Estimates, from a fitted model

Columns: ML-estimated volume per atom [Å³]; ML-estimated Debye temperature [K]; ML-estimated formation enthalpy [eV per atom]
KTa₀.₈₄P₀.₁₆S₃: 25 210 -1.2
La-Mn-In compound LaMn₂In: 22 240 -0.24
Nd₀.₇₅La₀.₂₅NbTeO₆: 14.4 340 -2.6
La7Se6I9: 34 170 -2.0
Sb3Te4IO15: 15.6 270 -1.3
Nd₂InSi₂ (neodymium indium silicide): 23 280 -0.76
Ba₂BHC₂: 19.3 250 -0.41
Na3TaTl2I8O27: 15.6 220 -0.79
orthorhombic AgSeO₃ (Pmna, orthorhombic): 14.1 210 -0.67
rhombohedral ZnIr₀.₀₅Pt₀.₉₅F₆ (zinc iridium platinum fluoride) (R3̄, rhombohedral): 12.4 270 -1.9
Sr₇H₁₂Cl₂: 16.2 360 -1.0
monoclinic Ca₂CeIrO₆ (calcium cerium iridium oxide) (P2₁/c, monoclinic): 12.8 390 -2.7
Ba₂GdInS₅ (barium gadolinium indium sulfide): 26 250 -2.0
KNa₃Gd₂Te₅ (potassium sodium gadolinium telluride): 33 170 -1.4
CH₃KN₄O: 11.1 300 -0.30
Ba₂InSe₃I: 34 160 -1.7